A machine-learned model estimated all of the following values to approximate the stated functional; they are not calculations or measurements. Some random noise has been added.

With exchange and correlation described by surrogate r2SCAN+rVV10, the work of adhesion (energy per area to part the interface into relaxed surfaces, leaving the impurity where the energy is lower) for a film of Pb(111) on NaCl(110) (rock salt type) with Cl at 1 monolayer coverage at the interface (remark: this method failed a lab check: a work of adhesion's change between two substrates) is about 0.4 J m-2.
According to surrogate r2SCAN+rVV10, the relaxed interfacial work of separation for RuAl(110) on SrHfO₃(001) (orthorhombic perovskite type) with 4.3e14 atoms/cm² of B trapped beneath the film (remark: this method failed a lab check: a work of adhesion's change between two substrates) equals 2.1 J m-2.
For the Ni(001)/Y₂SiO₅(1̄11) (X2 oxyorthosilicate type) interface after the addition of 2.6e14 H atoms per square centimetre (remark: not checked against measurements), we find the surrogate DFT-r2SCAN relaxed work of adhesion to be 1.25 J m-2.
The value we adopt for the surrogate DFT-r2SCAN relaxed separation work of Pd(001) bonded to Al₂O₃(112̄0) (corundum structure) with P at 14.1 atoms per nm² in between (remark: not checked against measurements) is 0.12 J m-2.
The table lists the surrogate r2SCAN+rVV10 relaxed interfacial work of separation for Pd(111) on Al-terminated LiAlO₂(101) (γ-LiAlO2 type) with 13.2 atoms/nm² of C between them (remark: this method failed a lab check: a work of adhesion's change between two substrates) as about 0.86 J m-2.
The entry for an interface holding N at a coverage of 0.85 ML between Nb(110) and Ta-terminated TaN(0001) (tungsten carbide structure) (remark: not checked against measurements) records the surrogate DFT-r2SCAN impurity-modified work of separation as 5.2 J m-2.
The surrogate DFT-r2SCAN work of separation (relaxed, with the impurity staying on whichever surface gives the lower energy) for Ag(111) on NiGe(111) (MnP type) with 2.5 atoms of S per square nanometre trapped beneath the film (remark: not checked against measurements) is 0.9 J m-2.
As for TaB(111) (CrB type) coated with Na(110), with F at a coverage of 1.40 ML at the boundary (remark: not checked against measurements), the relaxed separation work with surrogate DFT-r2SCAN comes out at 0.7 J m-2.
Property: relaxed interfacial work of separation; system: Ni(111) bonded to ZnTiO₃(0001) (ilmenite type) with an amount of O equivalent to 0.54 ML in between (remark: this method failed a lab check: a work of adhesion's change between two substrates); surrogate r2SCAN+rVV10 value: 0.8 J m-2.
